Machine-learning estimates for materials that may not exist (not simulated directly).

With ML-r²SCAN+rVV10, we obtain for monoclinic GaIn₂YS₆ (C2/c) (calculated at 300 K) a lattice contribution to thermal conductivity in the isotopically pure limit of 1.36 W m⁻¹ K⁻¹.

With ML-r²SCAN+rVV10, we obtain for a monoclinic IVO₄H₂(100) slab (C2/c) a specific surface energy of 0.29 J m-2.

Calculations on amorphous Sb64Ga29Al7 oxide with ML-r²SCAN+rVV10 (remark: a learned potential made the glass) yield a Young's modulus (Y) of 98 GPa.

With ML-r²SCAN+rVV10, we obtain for trigonal boria-structured B₂O₃ (011̄1) covered by Au (111) (remark: this method failed a lab check) a reversible work per unit area to separate the interface into two free surfaces of 0.32 J m-2.

With an ML model of a learned potential, we obtain for amorphous As32Ge10Te47Se11 a density of 5.07 g/cm³.

Calculations on V_{O}× in orthorhombic CuZrO₃ (Pnma) (μ_O at the O-rich limit) with ML-r2SCAN meta-GGA yield a formation energy of 3.25 eV.

Calculations on N on Te's site in TeO2 (C2/c) with ML-r²SCAN+rVV10 with HSE06 band edges (remark: further charges may be stable) yield a trap level Et − Ev (0/-) of 1.11 eV.

Calculations on a tetragonal AlGaCuLiS₄(120) slab (I4̄) with ML-r2SCAN meta-GGA yield an IP of 5.26 eV.

Calculations on Zr2AlCu5Rh2 (R-3m) with ML-r2SCAN meta-GGA yield a predicted VBM–CBM gap of 0.00 eV.

With ML-r2SCAN meta-GGA, we obtain for MgAlZnAgTe4 (Pmn21) (temperature: 300) a Tr(κL)/3 of the isotopically pure material at 300 K (BTE, r2SCAN functional) of 2.91 W m⁻¹ K⁻¹.

With ML-HSE06 hybrid DFT, we obtain for Li4CaCdO5 (Cc) a predicted VBM–CBM gap of 3.64 eV.

With ML-HSE06 on a learned potential's paths, we obtain for O migration by the vacancy mechanism in La3Sc5O12 (Ia-3d) (charge: -2, path: the easiest) a migration energy barrier of 0.59 eV.

With ML-r²SCAN with HSE06 band edges, we obtain for Mo_{Y} in monoclinic MoYN₃ (C2/c) (remark: further charges may be stable) a trap level Et − Ev (0/-) of 2.75 eV.

With ML-r2SCAN meta-GGA, we obtain for Al3Zn3Co8Ni4Pd6 (Im-3m) an unscreened plasma frequency of 4.52 eV.

With ML-r²SCAN with HSE06's shift, we obtain for amorphous antimony-tellurium-sulfur (36 at.% Sb, 51 at.% Te and 13 at.% S) (remark: a learned potential made the glass; this method failed a lab check) a predicted optical band gap Eg from the Tauc plot of 0.79 eV.

Calculations on orthorhombic CuThK₅SiSe₃S₄ (Cmcm) with ML-evGW0 yield a predicted VBM–CBM gap of 3.44 eV.

Calculations on triclinic Mn₂CSN₄ (P1) with ML-HSE06 hybrid DFT yield a predicted VBM–CBM gap of 1.70 eV.

With ML-r²SCAN+rVV10, we obtain for a cubic Sn₂Cd₉CaTe₁₂(111) slab (F4̄3m) a specific surface energy of 0.36 J m-2.

With an ML model of a dielectric-dependent hybrid with spin–orbit coupling, we obtain for the Sr₀.₅Pb₀.₅Zr₀.₇₅Hf₀.₂₅O₃–BaZr₀.₇₅Ti₀.₂₅O₃ heterointerface, coherently strained to (001)-oriented PbHfO₃ (remark: this method failed a lab check) a conduction band offset (BaZr₀.₇₅Ti₀.₂₅O₃ relative to Sr₀.₅Pb₀.₅Zr₀.₇₅Hf₀.₂₅O₃) of -0.98 eV.

With ML-r²SCAN+rVV10, we obtain for amorphous lanthanum-indium-selenium (40 at.% La, 28 at.% In and 32 at.% Se) (remark: a learned potential made the glass) a density of 6.18 g/cm³.

Calculations on amorphous Si-Ta-Al-O (cation ratio Si:Ta:Al = 75:16:9) with ML-r2SCAN meta-GGA (remark: a learned potential made the glass) yield a predicted E_gap (incl. tail states) of 3.96 eV.

With ML-r2SCAN meta-GGA, we obtain for orthorhombic PdDyGe (Imm2) (remark: 4f levels left out) a predicted VBM–CBM gap of 0.00 eV.

Calculations on monoclinic AlIn₂AsP₂ (Cc) with ML-r2SCAN meta-GGA yield an effective hole mass of 0.50 m_0.

With ML-r2SCAN meta-GGA, we obtain for orthorhombic AlCoN₂ (Pmc2₁) (calculated at 300 K) a lattice contribution to thermal conductivity in the isotopically pure limit of 87 W m⁻¹ K⁻¹.

With ML-r2SCAN meta-GGA, we obtain for monoclinic Cu₂MgSe₄ (C2/m) a bulk modulus of 50.2 GPa.

With ML-r²SCAN+rVV10 with HSE06 band edges, we obtain for Te_{Cd} in cubic CdTe (F4̄3m) (remark: further charges may be stable) a trap level Et − Ev (+/0) of 0.49 eV.

With ML-r²SCAN+rVV10, we obtain for triclinic C₇H₁₆S₆O₃ (P1̄) a predicted VBM–CBM gap of 2.82 eV.

Calculations on hexagonal ZnPd₂Ca (P6₃/mmc) with ML-r2SCAN meta-GGA yield a predicted VBM–CBM gap of 0.00 eV.

Calculations on an orthorhombic LaP₂(101) slab (Pnma) with ML-r2SCAN meta-GGA yield an Ead of H using r²SCAN of -0.24 eV.

With ML-HSE06 with spin–orbit coupling, we obtain for the InGaP (In content 81.25%)–Al₀.₇₅Ga₀.₂₅As₀.₅Sb₀.₅ heterointerface, coherently strained to (110)-oriented InP (remark: this method failed a lab check) a conduction band offset (Al₀.₇₅Ga₀.₂₅As₀.₅Sb₀.₅ relative to In₀.₈₁₂₅Ga₀.₁₈₇₅P) of 0.69 eV.

With ML-r²SCAN with HSE06 band edges, we obtain for Nbᵢ in monoclinic Pd₃Nb₂S₈ (P2) (at the defect's most favorable μ limit) (remark: further charges may be stable) a formation energy (EF = Eg/2) of 2.55 eV.

Calculations on the In₀.₁₂₅Al₀.₈₇₅As₀.₀₆₂₅Sb₀.₉₃₇₅–AlGaSb (Al content 75%) heterointerface, coherently strained to (001)-oriented InP with ML-HSE06 with spin–orbit coupling (remark: this method failed a lab check) yield a conduction band offset (Al₀.₇₅Ga₀.₂₅Sb relative to In₀.₁₂₅Al₀.₈₇₅As₀.₀₆₂₅Sb₀.₉₃₇₅) of 0.01 eV.